Crystal; Symmetry; Method; Poisson ratio
ordered Sr0.5Ca0.5SnSb2; C2/m, No. 12; ML-r2SCAN+rVV10; 0.286
TiNi3In9; C2/m, No. 12; ML-DFT-r2SCAN; 0.302
ordered Ba0.5Sr0.5Cu2O3; Pmmn, No. 59; ML-r2SCAN+U; 0.303
Ca12InSi6; Im-3, No. 204; ML-DFT-r2SCAN; 0.253
YZn2Ga2Au2; I-4, No. 82; ML-DFT-r2SCAN; 0.385
ErCoB; P4/nmm, No. 129; ML-DFT-r2SCAN; 0.214
NbCoPt6; C2/m; ML-DFT-r2SCAN; 0.328
BaLa2Mg4Al3Pd; I-4m2; ML-DFT-r2SCAN; 0.272
HfGaPt2; Amm2, No. 38; ML-DFT-r2SCAN; 0.336
Sr4MgPd2; R-3m, No. 166; ML-DFT-r2SCAN; 0.317
NaYTe2; P63/mmc, No. 194; ML-r2SCAN+rVV10; 0.242
ScPt5Ge; P4/mmm, No. 123; ML-DFT-r2SCAN; 0.321
Pu3Mn3TeS3O5; P1, No. 1; ML-DFT-r2SCAN; 0.323
Sc2Ag2Ga; Immm, No. 71; ML-DFT-r2SCAN; 0.353
Tl2MnV2O8; R-3m, No. 166; ML-DFT-r2SCAN; 0.321
Ca6Ge2PSe3; C2/m, No. 12; ML-r2SCAN+rVV10; 0.244
ScRu2Ge2; I4/mmm; ML-DFT-r2SCAN; 0.344
Sc6SiBi2Te3; C2/m, No. 12; ML-r2SCAN+rVV10; 0.244
Sc3B7O13Am; R3c, No. 161; ML-r2SCAN+U; 0.277
Li2CuAsS4; Pm, No. 6; ML-DFT-r2SCAN; 0.288
ordered Sm3Al0.5In0.5O6; R3c, No. 161; ML-r2SCAN+U; 0.324
Mg26Cr2Co2CuSn4; Cmmm, No. 65; ML-DFT-r2SCAN; 0.241
BaLu2O4; I41; ML-DFT-r2SCAN; 0.297
Cr4Zn3; I4/mmm, No. 139; ML-DFT-r2SCAN; 0.193